Machine-learning estimates:

Tl(0001)/ZnGa2O4(001) (spinel type) interface by ML-r²SCAN+rVV10 (remark: this method failed a lab check) → work of separation 0.72 J/m²
LiCaAs (P-62m, hexagonal) by ML-r2SCAN (remark: without LO-TO splitting) → maximum zone-center phonon frequency (no LO-TO splitting) 393 cm^-1